ML estimates

formula  space group  system  method  remark  result
KNaAs2Te2S2  C2/c  -  ML-r2SCAN+rVV10  -  estimated electronic band gap 1.07 eV
Fe-B-Ni glass (14 at.% B and 12 at.% Ni, balance Fe)  -  -  ML-r2SCAN  a learned potential made the glass; the modulus is about 15% above a fully relaxed glass's  modulus of elasticity 158 GPa
CdGaS2O8  C2/m, monoclinic  -  ML-r2SCAN  without LO-TO splitting  highest phonon wavenumber at q = 0 (without LO–TO splitting) 1245 cm-1
yttrium palladium antimonide (Y4Pd15Sb)  P4/mmm, tetragonal  Pd_Sb–Sb_Pd double antisite, charge: 0  ML-r2SCAN  -  close anti-site pair energy 0.96 eV
MnGa8Pd3Au4  P42/mcm  -  ML-r2SCAN  -  compression modulus 116 GPa
zirconium thallium gold fluoride (Zr3TlAu2F21)  P2, monoclinic  -  ML-r2SCAN  without LO-TO splitting  highest phonon wavenumber at q = 0 (without LO–TO splitting) 679 cm-1
cesium magnesium hydride (CsMg5H11)  P-421m, tetragonal  -  ML-r2SCAN+rVV10  -  E_f -0.27 eV atom⁻¹
Rb3ReO5  P3121  at 300 K  ML-r2SCAN  -  κ_lat without phonon-isotope scattering 0.63 W/m-K
La2CoAs3  P21/m  -  ML-r2SCAN+rVV10  -  estimated electronic band gap 0.00 eV
manganese cobalt selenide (MnCoSe2)  Pmm2, orthorhombic  -  ML-r2SCAN+rVV10  without LO-TO splitting  highest phonon wavenumber at q = 0 (without LO–TO splitting) 263 cm-1
silver copper selenide (AgCuSe4)  P21/m, monoclinic  Ag_Se–Se_Ag double antisite, charge: 0  ML-r2SCAN  -  close anti-site pair energy 1.33 eV
Eu3Y3Al4Ge8  C2/m  -  ML-r2SCAN  -  E_f -0.70 eV atom⁻¹